Surrogate-model predictions

Compound  Space group  Case  Method  Migration barrier [eV]
4H-carborundum  P63mc  diffusion of the Y_Si-Va_Si complex, triply positive  estimated HSE06 hybrid DFT  5.29
polar orthorhombic hafnium(IV) oxide  Pca21  interstitial N diffusion, triply positive  ML-r2SCAN meta-GGA  0.94